Predictions of a model fitted to DFT for possibly hypothetical materials (not first-principles results):

crystal; method; remark; electron injection barrier [eV]
Cr₃Ga/InGaP₂ (001) interface; ML-r2SCAN with HSE06 band edges; this method failed a lab check; 0.80